{"compound": "Pm-3n Mo3Ge(110) on R-3c Al2O3(01-12)", "method": "ML-r2SCAN+rVV10", "remark": "this method failed a lab check", "work of separation [J/m²]": 2.0}
{"compound": "film of cubic nickel(111) on cubic Ni3Ge(110)", "method": "ML-r2SCAN+rVV10", "remark": "this method failed a lab check", "work of separation [J/m²]": 4.4}
{"compound": "Fm-3m Rh(111) on R-3m Bi2Se3(0001)", "method": "ML-r2SCAN+rVV10", "remark": "this method failed a lab check", "work of separation [J/m²]": 1.6}
{"compound": "film of tetragonal Zr2Ni(110) on cubic hafnium nitride (100)", "method": "ML-r2SCAN+rVV10", "remark": "this method failed a lab check", "work of separation [J/m²]": 3.1}
{"compound": "film of cubic ruthenium disulfide (100) on hexagonal thulium(0001)", "method": "ML-r2SCAN+rVV10", "remark": "this method failed a lab check", "work of separation [J/m²]": 3.7}
{"compound": "P63/mmc WSe2(0001) on I-42d AgGaS2(110)", "method": "ML-r2SCAN+rVV10", "remark": "this method failed a lab check", "work of separation [J/m²]": 0.3}
{"compound": "film of cubic zirconium oxysulfide (110) on cubic ScPd3(110)", "method": "ML-r2SCAN+rVV10", "remark": "this method failed a lab check", "work of separation [J/m²]": 2.2}
{"compound": "P63/mmc Ru2B3(10-12) on P4/nmm LaSF(001)", "method": "ML-r2SCAN+rVV10", "remark": "this method failed a lab check", "work of separation [J/m²]": 1.5}
{"compound": "film of rhombohedral La4Ti3O12(10-14) on tetragonal bismuth oxyiodide (001), coincidence cell 2", "method": "ML-r2SCAN+rVV10", "remark": "this method failed a lab check", "work of separation [J/m²]": 0.4}
{"compound": "P-3m1 CaMg2As2(0001) on C2/c ZrMo2O8(001)", "method": "ML-r2SCAN+rVV10", "remark": "this method failed a lab check", "work of separation [J/m²]": 0.9}
{"compound": "Fm-3m ThP(100) on Pm-3m CoAl(110)", "method": "ML-r2SCAN+rVV10", "remark": "this method failed a lab check", "work of separation [J/m²]": 2.3}
{"compound": "film of orthorhombic BaSiN2(010) on tetragonal tin(101)", "method": "ML-r2SCAN+rVV10", "remark": "this method failed a lab check", "work of separation [J/m²]": 0.6}